Surrogate-model predictions

- P-4m2 InGaAs2(100) [zincblende (110)] on a F-43m AlAs(110) substrate: ML-predicted r2SCAN+rVV10 W_sep 1.75 J/m²
- P-6m2 WC(10-11) on a R-3m KSmS2(0001) substrate: ML-predicted r2SCAN+rVV10 (remark: this method failed a lab check: work of separation) W_sep 0.37 J/m²
- I4/mcm Mo5Ge3(110) on a Pbcn AlTaO4(010) substrate: ML-predicted r2SCAN+rVV10 (remark: this method failed a lab check: work of separation) W_sep 1.49 J/m²
- Fm-3m VN(100) on an I4/mmm WSi2(001) substrate: ML-predicted r2SCAN+rVV10 W_sep 1.97 J/m²
- interface between Sr(001) and KMgF3(110): ML-predicted r2SCAN+rVV10 (remark: this method failed a lab check: a work of adhesion's change between two substrates) W_sep 0.5 J/m²
- P63/mcm Hf5Si3(10-11) on a P-62m TaN(10-11) substrate: ML-predicted r2SCAN+rVV10 W_sep 3.29 J/m²
- Amm2 BaTiO3(100) on a P4/nmm BaZrN2(001) substrate: ML-predicted r2SCAN+rVV10 W_sep 3.05 J/m²
- interface between TiAl(101) and CeO2(111): ML-predicted r2SCAN+rVV10 (remark: this method failed a lab check: a work of adhesion's change between two substrates) W_sep 2.75 J/m²
- Fd-3m Ge(100) on P3121 Te(10-10): ML-predicted r2SCAN+rVV10 W_sep 0.83 J/m²
- Fd-3m YPt2(100) on a C2/m CoGe(110) substrate: ML-predicted r2SCAN+rVV10 W_sep 2.86 J/m²
- R-3 CaSnF6(01-12) on P21 HfZrO4(102) [ferroelectric hafnia (210)]: ML-predicted r2SCAN+rVV10 W_sep 0.98 J/m²
- Pmmn Ag3Sn(100) on a P63/mmc Ho(0001) substrate: ML-predicted r2SCAN+rVV10 W_sep 2.53 J/m²
- P-3m1 Pr2O3(0001) on a Cmcm Ta3N5(001) substrate: ML-predicted r2SCAN+rVV10 W_sep 1.97 J/m²
- interface between La(111) and NiSi2(111): ML-predicted r2SCAN+rVV10 (remark: this method has passed no lab check, and failed one on pairs that react) W_sep 2.79 J/m²
- Pnma PrScO3(001) on a P63/mmc MoSe2(0001) substrate: ML-predicted r2SCAN+rVV10 W_sep 0.56 J/m²
- interface between Os(0001) and WSi-ended W5Si3(110): ML-predicted r2SCAN+rVV10 (remark: this method has passed no lab check, and failed one on pairs that react) W_sep 5.08 J/m²
- interface between Ca(111) and MoC(10−10): ML-predicted r2SCAN+rVV10 (remark: this method has passed no lab check, and failed one on pairs that react) W_sep 3.03 J/m²
- Pm-3m HoTl(110) on a P4/mmm PdHg(110) substrate: ML-predicted r2SCAN+rVV10 W_sep 2.19 J/m²
- P-62m Pd2Ge(10-10) on a Fm-3m Rb2TeCl6(110) substrate: ML-predicted r2SCAN+rVV10 (remark: this method failed a lab check: work of separation) W_sep 0.45 J/m²
- P-3m1 TiSe2(0001) on Pnma LaYO3(001): ML-predicted r2SCAN+rVV10 (remark: this method failed a lab check: work of separation) W_sep 0.6 J/m²
- Fm-3m Au(100) on a Fm-3m KH(100) substrate: ML-predicted r2SCAN+rVV10 (remark: this method failed a lab check: work of separation) W_sep 0.93 J/m²
- Cmcm ZrSi(001) on Im-3m V(100): ML-predicted r2SCAN+rVV10 W_sep 3.51 J/m²
- Pm-3m ZrRh3(110) on a P4/nmm TaMoN(001) substrate: ML-predicted r2SCAN+rVV10 W_sep 2.81 J/m²
- P6322 BaAl2O4(0001) on a F-43m BN(111)B substrate: ML-predicted r2SCAN+rVV10 W_sep 3.59 J/m²